ML estimates:

Calculations on CrTi3La6 (R-3) with ML-r2SCAN meta-GGA yield a states at the Fermi level of 1.10 per eV per atom.
With ML-r2SCAN meta-GGA, we obtain for SnAgY (Pnma) a states at the Fermi level of 0.225 per eV per atom.
Calculations on Zn<sub>3</sub>FeBa<sub>2</sub> (P6<sub>3</sub>/mmc) with ML-r2SCAN meta-GGA yield a states at the Fermi level of 0.664 per eV per atom.
Calculations on Sc2MnIr3Si4 (P-4m2) with ML-r2SCAN meta-GGA yield a states at the Fermi level of 0.512 per eV per atom.
With ML-r2SCAN meta-GGA, we obtain for Bi<sub>2</sub>Ni<sub>4</sub>Hf (P4<sub>2</sub>/mnm) a states at the Fermi level of 0.689 per eV per atom.
Calculations on Ga<sub>3</sub>Ag (P4/mmm) with ML-r2SCAN meta-GGA yield a states at the Fermi level of 0.317 per eV per atom.
Calculations on AgTi<sub>2</sub>ZrP (P4/mmm) with ML-r2SCAN meta-GGA yield a states at the Fermi level of 0.484 per eV per atom.
Calculations on Ni<sub>3</sub>Ir<sub>4</sub>V<sub>2</sub> (C2/m) with ML-r2SCAN meta-GGA yield a states at the Fermi level of 0.96 per eV per atom.
With ML-r2SCAN meta-GGA, we obtain for PtNiHf<sub>2</sub> (P2<sub>1</sub>/m) a states at the Fermi level of 0.492 per eV per atom.
With ML-r2SCAN meta-GGA, we obtain for AuCa<sub>2</sub>LaBa (P4/mmm) a states at the Fermi level of 1.00 per eV per atom.
With ML-r2SCAN meta-GGA, we obtain for NiLa<sub>2</sub>Si (P2<sub>1</sub>/m) a states at the Fermi level of 0.643 per eV per atom.
With ML-r2SCAN meta-GGA, we obtain for Ti<sub>3</sub>Zr<sub>2</sub>Hf<sub>3</sub>C<sub>4</sub>S<sub>4</sub> (Pm) a states at the Fermi level of 0.243 per eV per atom.
With ML-r2SCAN meta-GGA, we obtain for Al<sub>3</sub>TiY<sub>2</sub> (R-3m) a states at the Fermi level of 0.460 per eV per atom.
With ML-r2SCAN meta-GGA, we obtain for Sc2Cd2Sn5Ge2S5 (R-3m) a states at the Fermi level of 0.131 per eV per atom.
Calculations on Ta2GaPt (P21/m) with ML-r2SCAN meta-GGA yield a states at the Fermi level of 0.534 per eV per atom.
Calculations on La2Sc2Fe2O (I4/mmm) with ML-r2SCAN meta-GGA yield a states at the Fermi level of 0.594 per eV per atom.
Calculations on ZnAg<sub>9</sub>Ge<sub>3</sub>Bi<sub>6</sub>S<sub>17</sub> (Imm2) with ML-r2SCAN meta-GGA yield a states at the Fermi level of 0.144 per eV per atom.
With ML-r2SCAN meta-GGA, we obtain for LaSr2Zn3 (P4/mmm) a states at the Fermi level of 0.697 per eV per atom.
With ML-r2SCAN+rVV10, we obtain for CrBiP (C2/m) a states at the Fermi level of 0.352 per eV per atom.
Calculations on Ni<sub>9</sub>Cu<sub>3</sub>Fe<sub>2</sub>VTi (I-4m2) with ML-r2SCAN meta-GGA yield a states at the Fermi level of 0.600 per eV per atom.
Calculations on AlY<sub>8</sub> (C2/m) with ML-r2SCAN meta-GGA yield a states at the Fermi level of 0.87 per eV per atom.
Calculations on GaSc<sub>2</sub>Yb<sub>7</sub>As<sub>14</sub> (P-31m) with ML-r2SCAN meta-GGA yield a states at the Fermi level of 0.88 per eV per atom.
Calculations on Mg<sub>2</sub>NiCa<sub>2</sub> (C2/m) with ML-r2SCAN meta-GGA yield a states at the Fermi level of 0.627 per eV per atom.
Calculations on AlAgZn (Pnma) with ML-r2SCAN meta-GGA yield a states at the Fermi level of 0.236 per eV per atom.
With ML-r2SCAN meta-GGA, we obtain for Ga<sub>3</sub>Ru<sub>2</sub>La (Cmcm) a states at the Fermi level of 0.560 per eV per atom.
Calculations on ZnZrSc<sub>4</sub> (P-1) with ML-r2SCAN meta-GGA yield a states at the Fermi level of 0.99 per eV per atom.
Calculations on Ru<sub>7</sub>Nb<sub>4</sub>Ge<sub>6</sub> (Im-3m) with ML-r2SCAN meta-GGA yield a states at the Fermi level of 0.424 per eV per atom.
Calculations on BaMg9Al3 (C2/m) with ML-r2SCAN meta-GGA yield a states at the Fermi level of 0.370 per eV per atom.
Calculations on RhTmSi<sub>3</sub> (Cmmm) with ML-r2SCAN meta-GGA yield a states at the Fermi level of 0.364 per eV per atom.
Calculations on Ga<sub>4</sub>Nb<sub>2</sub>Hf (I4/mmm) with ML-r2SCAN meta-GGA yield a states at the Fermi level of 0.184 per eV per atom.
With ML-r2SCAN meta-GGA, we obtain for Ba2Ge7Si (P-4m2) a states at the Fermi level of 0.325 per eV per atom.
Calculations on Ca6Mg10ZnNiSb (P4mm) with ML-r2SCAN meta-GGA yield a states at the Fermi level of 0.504 per eV per atom.